{"compound": "tetragonal O5W2", "space_group": "I4/mmm", "method": "ML-r²SCAN", "longitudinal sound velocity [km s⁻¹]": 6.7}
{"compound": "orthorhombic Mn2Au8In intermetallic", "space_group": "Ibam", "method": "ML-r²SCAN", "imaginary part of the interband dielectric function at 0.75 eV": 62}
{"compound": "trigonal RbLiPtCl6 (rubidium lithium platinum chloride)", "space_group": "P-31c", "method": "ML-r²SCAN+rVV10 shifted to the HSE06 gap", "ideal PCE at 0.5 μm absorber thickness (direct transitions only) [%]": 1}
{"compound": "tetragonal Ge3Ru2", "method": "ML-r²SCAN", "elastic stiffness constant C66 [GPa]": 101}